Machine-learning estimates, not calculations

- tetragonal copper dialuminide (211)/cubic LiTl(100) interface: surrogate r²SCAN+rVV10 work of interfacial separation 1.45 J m⁻²
- Fd-3m NdPt2(100) on P4/mmm CoPt(001): surrogate r²SCAN+rVV10 work of interfacial separation 4.05 J m⁻²
- rhombohedral AgScO2(0001)/rhombohedral boron suboxide (01-12) interface: surrogate r²SCAN+rVV10 work of interfacial separation 1.72 J m⁻²
- hexagonal gallium(II) sulfide (0001)/tetragonal calcium chromate (100) interface: surrogate r²SCAN+rVV10 work of interfacial separation 0.3 J m⁻²
- cubic PrCd(111)/hexagonal yttrium diboride (10-11) interface: surrogate r²SCAN+rVV10 work of interfacial separation 2.11 J m⁻²
- cubic Mo3Al2C(100)/cubic cobalt(100) interface: surrogate r²SCAN+rVV10 work of interfacial separation 4.42 J m⁻²
- Pm-3m YPt3(100) on Pbca ZnSb(010): surrogate r²SCAN+rVV10 (remark: this method failed a lab check: work of separation) work of interfacial separation 2.75 J m⁻²
- tetragonal lanthanum fluorosulfide (001)/orthorhombic strontium stannate (010) interface: surrogate r²SCAN+rVV10 work of interfacial separation 1.6 J m⁻²